Estimates for ideal, clean interfaces

| formula | theory | remark | work of separation [J/m2] |
|---|---|---|---|
| tetragonal K2MgH4(001) covered by cubic NbN(100) | ML-r2SCAN+rVV10 | this method failed a lab check: work of separation | 0.58 |
| cubic PtIn2(111) covered by hexagonal NbAu2(11-20) | ML-r2SCAN+rVV10 | - | 2.24 |
| R32 Ni3S2(10-11) on P63/mmc AuSn(10-10) | ML-r2SCAN+rVV10 | - | 1.05 |
| monoclinic In2Ge2O7(111) covered by orthorhombic TaB(001) | ML-r2SCAN+rVV10 | this method failed a lab check: work of separation | 3.06 |
| tetragonal MgH2(110) covered by orthorhombic MoP2(010) | ML-r2SCAN+rVV10 | this method failed a lab check: work of separation | 0.94 |
| tetragonal LaCuOSe(101) covered by hexagonal YB2(10-10) | ML-r2SCAN+rVV10 | this method failed a lab check: work of separation | 2.32 |
| Pm-3m ScPt(110) on Pm-3n W(110) | ML-r2SCAN+rVV10 | - | 3.71 |
| orthorhombic InI(001) covered by orthorhombic WP2(010) | ML-r2SCAN+rVV10 | this method failed a lab check: work of separation | 0.39 |
| tetragonal ThCl4(001) covered by hexagonal WN(10-10) | ML-r2SCAN+rVV10 | this method failed a lab check: work of separation | 0.33 |
| tetragonal Ta2Ni(110) covered by hexagonal MoP(0001) | ML-r2SCAN+rVV10 | - | 5.7 |
| cubic Rh2P(111) covered by hexagonal C(0001) | ML-r2SCAN+rVV10 | - | 0.61 |
| W(110) [Im-3m] covered by tetragonal Hf2Ge(211) | ML-r2SCAN+rVV10 | - | 4.86 |
| orthorhombic Al2TiO5(011) covered by tetragonal Nb3Si2(100) | ML-r2SCAN+rVV10 | this method failed a lab check: work of separation | 1.71 |
| tetragonal La2O2Te(102) covered by cubic Cu(100) | ML-r2SCAN+rVV10 | this method failed a lab check: work of separation | 0.89 |
| Pmc21 ScAlN2(110) [wurtzite (10-10)] on P63/mmc BaAgSb(10-10) | ML-r2SCAN+rVV10 | - | 0.98 |
| trigonal Ta2C(0001) covered by tetragonal MnIr(112) | ML-r2SCAN+rVV10 | - | 4.91 |